These calculated values have been blurred a little, so none is exact

crystal	space group	system	functional	remark	result
hafnium silicate	#141	P_Si–Si_Hf complex	approximate HSE06	-	transition level ε(0/-) measured down from the CBM 1.12 eV
α-Al2O3	R-3c	F on O's site next to Hf on Al's site	approximate HSE06	some electrons of F_O–Hf_Al(-3) may be the host's own; some electrons of F_O–Hf_Al(-4) may be the host's own	transition level ε(3-/4-) measured from the VBM 8.33 eV
α-quartz germania	#152	N_O–Si_Ge complex	approximate HSE06	-	transition level ε(0/-) measured down from the CBM 1.66 eV
IGZO	#10	V_In–H_i complex, ordered alloy structure	approximate HSE06	the host may rearrange around v_In–H_i(0); the host may rearrange around v_In(0)	pair binding energy for neutral defects (positive if bound) 3.16 eV
In2O3	Ia-3	Au migration by the interstitial mechanism, bixbyite, charge +1	approximate r2SCAN	-	3D migration barrier 1.73 eV
ZB gallium arsenide	-	Zn_Ga–V_Ga complex	approximate HSE06	Zn_Ga–v_Ga can rearrange into a lower defect; v_Ga can rearrange into a lower defect	pair binding energy for Zn_Ga[-] + V_Ga[2-] → (Zn_Ga–V_Ga)[3-] (positive if bound) -0.38 eV
tetragonal STO	#140	Nb_Ti–V_Sr complex	approximate HSE06	sensitive to the host's soft mode; the perfect host can distort, which the reference lacks; the host may rearrange around Nb_Ti–v_Sr(+2); a lower state of Nb_Ti–v_Sr(+2) may be missing; the host may rearrange around v_Sr(0)	pair binding energy for Nb_Ti[+] + V_Sr[0] + h⁺ → (Nb_Ti–V_Sr)[2+] (positive if bound) 0.69 eV
monoclinic HfO2	P21/c	Sc on Hf's site next to W on Hf's site	approximate HSE06	-	transition level ε(2+/+) measured from the VBM 0.47 eV